Machine-learning estimates, not calculations

## α-Ge, Zn substituting for Ge next to a V_Ge vacancy
surrogate HSE06 results
pair binding energy at total charge -3: 0.52 eV

## cubic InP [F-43m], N_P substitutional defect adjacent to the W_In substitutional defect
surrogate HSE06 results
binding energy (positive if they attract) (N_P(0) + W_In(0) → N_P–W_In(0)): 0.51 eV